Values estimated by a neural network for materials that may not exist (not simulated directly):

Crystal	Symmetry	Case	Functional	Remark	Result
Sn2TeSe	Pmc21	Sc on Te's site	ML-r2SCAN+rVV10 with HSE06 band edges	further charges may be stable	transition level above valence band (+1/0) 0.37 eV
barium cobalt vanadium oxide BaCo2V2O8	I41/acd, tetragonal	-	ML-r2SCAN+U and HSE06	-	electronic permittivity 4.20